Estimates, from a fitted model

// Gd0.3La0.7Br3: ML-estimated electron affinity E_A is 3.65 eV